Estimates from a network trained on simulations for known or invented materials

Pm-3m ScRh3(110) on P63/mmc ScAl3C3(0001)
functional: ML-r2SCAN+rVV10 with HSE06 band edges
remark: this method failed a lab check
Schottky barrier Φn: 0.5 eV

Cmcm CaPtO3(010) covered by I4/mmm NbPd3(001)
functional: ML-r2SCAN+rVV10 with HSE06 band edges
remark: this method failed a lab check
Schottky barrier Φn: 0.8 eV